Note: every value here is a machine-learned estimate of the named method's result; none was calculated or measured. Some random noise has been added.

Estimated defect-defect binding energy for the nearest-neighbour configuration of Bi occupying one S site and an adsorbed Co atom in monolayer MoS2 (remark: all defects neutral) (ML-predicted HSE06): about 1.43 eV.
Note that the ML-predicted HSE06 defect binding energy (pair and separate parts all uncharged, positive means bound) for quartz-type GeO2 containing an extra Ta atom between lattice sites and the O interstitial as nearest neighbours is 4.1 eV.
Applied to the Fe_i defect at the junction of V2C (relaxed from COD 1533881) and Si(001) (remark: an idealized interface), ML-predicted r2SCAN gives the interface segregation energy (lowest-energy interface site minus semiconductor bulk site) as -2.4 eV.
The ML-predicted HSE06 value of the sequential binding energy (energy with which the preformed neutral cluster holds one further neutral interstitial) for the defect in germanium made by adding interstitial Cl to the vacancy-dopant cluster B2V is 3.5 eV.
ML-predicted HSE06 predicts the neutral binding energy (referenced to the two isolated neutral defects, positive if pairing is favoured) for vanadium at a site normally held by Ti directly beside a single O vacancy in TiO2 (P42/mnm) to be -0.2 eV.
Checked the ML-predicted HSE06 pairwise binding energy for the 1NN complex of interstitial Cl with Cl at an interstitial site in Si (Fd-3m) (remark: all defects neutral) and got 0.2 eV.
Estimated binding energy for a single Sn atom replacing Mo in the first coordination shell of H occupying one Se site in monolayer MoSe2 (remark: all defects neutral) (ML-predicted HSE06): about 1.49 eV.
The ML-predicted r2SCAN+rVV10 prediction for the relaxed adhesion energy (work per area to split the interface, minimized over which surface keeps the impurity) of YF3(001) (β-YF3 structure) covered first with Cr at an areal density of 2.3 nm^-2 and then with Ag(111) (remark: this method failed a lab check: a work of adhesion's change between two substrates) is 0.8 J/m2.
The ML-predicted HSE06 prediction for the binding energy (cost of moving the two defects far apart, all species neutral) of an interstitial W atom and a single Zn interstitial side by side in SiGe is 1.34 eV.
The value we adopt for the ML-predicted HSE06 pair dissociation energy (energy needed to split the neutral pair into isolated neutral defects) of the first-neighbour pair formed by a substitutional Bi atom and a single Au interstitial in silicon is 0.54 eV.
[ML-predicted r2SCAN] The relaxed separation work for Ba(110) on anti-CdI2-type Ta2C(01-11) with B at a dose of 2.9e14 cm^-2 where the two meet (remark: not checked against measurements) is 2.22 J/m2.
For the interfacial segregation energy (energy at the preferred interface site, taking the semiconductor interior as zero) for Zn at an interstitial site sitting between the Al film and the Si(110) surface (remark: an idealized interface), the ML-predicted r2SCAN value is -2.8 eV.
Entry for one Si atom in place of a host C atom directly beside Sc on the C sublattice in C (remark: all defects neutral): ML-predicted HSE06 defect-defect binding energy = about 0.0 eV.
Checked the ML-predicted HSE06 binding energy (separated minus paired, all defects neutral) for an extra C atom between lattice sites adjacent to an interstitial Li atom in Ge (Fd-3m) and got about 1.0 eV.
We consider a defect pair in GaAs (F-43m) with N occupying one As site next to the Si_As substitutional defect, for which the ML-predicted HSE06 neutral-state binding energy is 0.1 eV.
In the case of an extra B atom between lattice sites next to interstitial Ni in zinc-blende AlAs (remark: all defects neutral), the defect-pair binding energy from ML-predicted HSE06 is 2.14 eV.
